Task: estimate the ML-r²SCAN+U result for Sr2VO5 (C2/c) (T = 300 K).
Answer: isochoric heat capacity 2.04 MJ/(m³ K)

Q: What does ML-DFT (r2SCAN) give for C12H10Dy2O16 (Cm) (T = 300 K)?
A: The isochoric heat capacity is 2.04 MJ/(m³ K).

Task: estimate the ML-r²SCAN+rVV10 result for Mg2Al2Hg3Te7S (Cmmm) (T = 300 K).
Answer: isochoric heat capacity 1.24 MJ/(m³ K)

Task: estimate the ML-DFT (r2SCAN) result for ZnCr8Co3S16 (Fd-3m) (T = 300 K).
Answer: isochoric heat capacity 2.10 MJ/(m³ K)

Q: What does ML-DFT (r2SCAN) give for ScCuSnS4 (Imma) (T = 300 K)?
A: The isochoric heat capacity is 1.84 MJ/(m³ K).

Task: estimate the ML-DFT (r2SCAN) result for Y2GeO5 (P31m) (T = 300 K).
Answer: isochoric heat capacity 2.34 MJ/(m³ K)

Q: What does ML-DFT (r2SCAN) give for ScAl4HWO11 (P-1) (T = 300 K)?
A: The isochoric heat capacity is 2.89 MJ/(m³ K).

Q: What does ML-r²SCAN+U give for BaGe(PO4)2 (C2/m) (at 300 K)?
A: The isochoric heat capacity is 2.07 MJ/(m³ K).

Task: estimate the ML-r²SCAN+rVV10 result for ZrGeSeTe3 (Cmc21) (at 300 K).
Answer: isochoric heat capacity 1.39 MJ/(m³ K)

Task: estimate the ML-DFT (r2SCAN) result for CaS2 (I4/mcm) (T = 300 K).
Answer: isochoric heat capacity 1.75 MJ/(m³ K)

Q: What does ML-r²SCAN+U give for LaV(PbO3)2 (R-3) (T = 300 K)?
A: The isochoric heat capacity is 2.30 MJ/(m³ K).

Q: What does ML-DFT (r2SCAN) give for FrAgZrTeS2 (P21/m) (T = 300 K)?
A: The isochoric heat capacity is 1.36 MJ/(m³ K).

Q: What does ML-r²SCAN+rVV10 give for Al5Ag5Sn5Te12S8 (Cm) (T = 300 K)?
A: The isochoric heat capacity is 1.31 MJ/(m³ K).

Task: estimate the ML-r²SCAN+rVV10 result for LiIn2SbTe2 (Cmc21) (T = 300 K).
Answer: isochoric heat capacity 1.18 MJ/(m³ K)

Q: What does ML-DFT (r2SCAN) give for Cd2PdO4 (P4122) (T = 300 K)?
A: The isochoric heat capacity is 2.54 MJ/(m³ K).

Q: What does ML-DFT (r2SCAN) give for BiCuO2 (R-3m) (T = 300 K)?
A: The isochoric heat capacity is 2.06 MJ/(m³ K).